Neural-network predictions (not first-principles results)

Li3PdO3 (P-31c, No. 163), 300 K by ML-r2SCAN → isotopically pure lattice thermal conductivity 7.2 W m-1 K-1
NaDyPb6O8 (Pm-3, No. 200), 300 K by ML-r2SCAN → isotopically pure lattice thermal conductivity 1.65 W m-1 K-1
Zn3WN4 (P-43m), temperature: 300 by ML-r2SCAN → average LTC at room temperature excluding isotope scattering, from r2SCAN Boltzmann transport calculations 52 W m-1 K-1
YFeTe2 (P3m1, No. 156), temperature: 300 by ML-r2SCAN → average LTC at room temperature excluding isotope scattering, from r2SCAN Boltzmann transport calculations 3.5 W m-1 K-1
K4As2O5 (Cm, No. 8), 300 K by ML-r2SCAN → isotopically pure lattice thermal conductivity 0.91 W m-1 K-1
RbLiCa2MgO5 (P3, No. 143), 300 K by ML-r2SCAN → isotopically pure lattice thermal conductivity 3.7 W m-1 K-1
Rb3AgSi4 (Pmmn, No. 59) by ML-r2SCAN+rVV10 → average LTC at room temperature excluding isotope scattering, from r2SCAN Boltzmann transport calculations 0.70 W m-1 K-1
V8Fe4W6O43 (P21, No. 4), 300 K by ML-r2SCAN+U+rVV10 → isotopically pure lattice thermal conductivity 1.53 W m-1 K-1
monocalcium gallate (CaGa2O4) (Fd-3m, No. 227), temperature: 300 by ML-r2SCAN → average LTC at room temperature excluding isotope scattering, from r2SCAN Boltzmann transport calculations 5.7 W m-1 K-1
indium(II) sulfide (InS) (P63/mmc, No. 194), 300 K by ML-r2SCAN+rVV10 → isotopically pure lattice thermal conductivity 11.7 W m-1 K-1
LiAg3Te2 (P21/c, No. 14), 300 K by ML-r2SCAN → isotopically pure lattice thermal conductivity 0.34 W m-1 K-1
Ac2Al2O5 (Pbca, No. 61) by ML-r2SCAN → average LTC at room temperature excluding isotope scattering, from r2SCAN Boltzmann transport calculations 3.20 W m-1 K-1
Ba2YMoO6 (P21/c, No. 14), 300 K by ML-r2SCAN+U → isotopically pure lattice thermal conductivity 2.18 W m-1 K-1
Rb4HgF7 (C2/m, No. 12), 300 K by ML-r2SCAN → isotopically pure lattice thermal conductivity 0.78 W m-1 K-1
La2MgHfO6 (R-3, No. 148), temperature: 300 by ML-r2SCAN → average LTC at room temperature excluding isotope scattering, from r2SCAN Boltzmann transport calculations 2.24 W m-1 K-1
Zn2GeSiN4 (Pmn21, No. 31) by ML-r2SCAN → average LTC at room temperature excluding isotope scattering, from r2SCAN Boltzmann transport calculations 61 W m-1 K-1
Li5Zn2N3 (R3m), at 300 K by ML-r2SCAN → isotopically pure lattice thermal conductivity 5.5 W m-1 K-1
KTbZnTe3 (Cmcm, No. 63), 300 K by ML-r2SCAN+rVV10 → isotopically pure lattice thermal conductivity 1.08 W m-1 K-1
Ba3Zr2GeO9 (P-3m1, No. 164), 300 K by ML-r2SCAN → isotopically pure lattice thermal conductivity 6.1 W m-1 K-1
Zn3CuNi4O8 (P21, No. 4), 300 K by ML-r2SCAN → isotopically pure lattice thermal conductivity 13.2 W m-1 K-1
SrCa7Ti16Te8O48 (Amm2), at 300 K by ML-r2SCAN → isotopically pure lattice thermal conductivity 3.8 W m-1 K-1
MgPtWO6 (P-31c, No. 163), 300 K by ML-r2SCAN → isotopically pure lattice thermal conductivity 8.6 W m-1 K-1
AcLa2Te3H3 (R-3m, No. 166), temperature: 300 by ML-r2SCAN → average LTC at room temperature excluding isotope scattering, from r2SCAN Boltzmann transport calculations 5.4 W m-1 K-1
C14H22N8O12 (P-1, No. 2), 300 K by ML-r2SCAN → isotopically pure lattice thermal conductivity 1.50 W m-1 K-1